monoclinic Pt₃CTe (space group P2₁, No. 4) was studied in ML-r2SCAN+rVV10, where its G-modulus equals 39 GPa.
Within ML-r²SCAN, tetragonal Sr₃La₂Y₆In₄O₂₁ (space group I4/mmm, No. 139) is found to have an optical dielectric constant calculated with r2SCAN of 4.0.
The neutral V_Ti defect in tetragonal TiPd₈ (space group I4/mmm, No. 139) (Ti-rich) was studied in ML-r²SCAN, where its E_f equals 4.4 eV.
Migration of the lead vacancy in tetragonal Pb₃CaTi₄O₁₂ (space group I4mm, No. 107) (ion charge: 2, path: the easiest) was studied in ML-HSE06 on a learned potential's paths, where its diffusion energy barrier equals 2.8 eV.
Within ML-r2SCAN+rVV10, triclinic CsBa₃Ti₃VSe₁₂ (space group P1̄, No. 2) is found to have a me* of 4 m₀.
Sr₂Nb₅O₉(001) (P4/mmm) on SrZnF₄(101) (I4₁/a) was studied in ML-r2SCAN+rVV10 with HSE06 band edges (remark: this method failed a lab check), where its n-type Schottky barrier equals 1.1 eV.
Within ML-r²SCAN, cubic Rb₂InNpO₆ (space group Fm3̄m, No. 225) (calculated at 300 K) is found to have a lattice thermal conductivity without isotope scattering of 6 W/(m K).
Within ML-r²SCAN, the (001) surface of BaTe2Sn (space group Pmmn) is found to have a surface energy per unit area of 0.2 J m-2.
The Hf_Lu defect in orthorhombic Lu₂O₃ (space group Pnma, No. 62) was studied in ML-r2SCAN with HSE06 band edges (remark: further charges may be stable), where its trap level Et − Ev (+/0) equals 4.3 eV.
monoclinic Li₃YScInS₆ (space group C2/m, No. 12) was studied in ML-r²SCAN, where its E_f equals -1.7 eV/atom.
triclinic RbVBr₃(010) (space group P1̄, No. 2) (from the bulk band edges) was studied in ML-HSE, where its ionization potential (IP) equals 5.4 eV.
Within ML-DD-RSH-CAM, the V_Se defect in monoclinic Ag₂CaSiSe₃Te (space group Cm, No. 8) (remark: further charges may be stable) is found to have a trap level Et − Ev (0/-) of 1.3 eV.
ThOTe(001) (P4/nmm) on a CaAgAs(101̄0) (P6̄2m) substrate was studied in ML-r2SCAN+rVV10 with HSE06 band edges, where its valence band offset Ev(film) − Ev(substrate) equals -1.1 eV.
orthorhombic NiSn₃(041) (space group Cmcm, No. 63) was studied in ML-r²SCAN, where its workfunction equals 4.3 eV.
Within ML-r2SCAN+rVV10, monoclinic C₁₀H₁₇V₃O₅S (space group P2₁, No. 4) is found to have a me* of 26 m₀.
Within ML-r²SCAN, the (110) surface of Al(SeO4)F (space group P-1) is found to have an ionization potential (IP) of 9.4 eV.
Within an ML model of a dielectric-dependent hybrid+SOC, SrHf0.5Ge0.5O3/KTaO3 on PrScO3(001) (remark: this method failed a lab check) is found to have a valence band offset Ev(first layer) − Ev(second layer) of -0.3 eV.
Within ML-r2SCAN+rVV10, triclinic MnCoIr₄S₁₀ (space group P1̄, No. 2) is found to have an estimated band-gap energy of 0.0 eV.
Within ML-r²SCAN, monoclinic ZrTi₂O₆(101̄) (space group C2/m, No. 12) is found to have an ionization potential (IP) of 7.2 eV.
Within ML-r²SCAN, Ge and O on each other's sites in GeO2 (space group P21/c) (charge: 0) is found to have a site-exchange energy for two neighboring atoms of 11.5 eV.
monoclinic Sr₂In₃N₂(100) (space group P2/m, No. 10) was studied in an ML model of the study of adsorption in HSE06 (starting from r2SCAN's structures), where its DFT-HSE06 adsorption energy of atomic fluorine equals -1.6 eV.
Within ML-r2SCAN+rVV10, CuZn(110)/1L-GaTe is found to have a Wad (unrelaxed) of 0.4 J m-2.
U4Tc7Si6 (space group Im-3m) was studied in ML-r²SCAN, where its Drude plasma frequency equals 2.3 eV.
Within ML-r²SCAN, monoclinic La₅O₃(PO₄)₃ (space group C2/c, No. 15) is found to have a static k value of 15.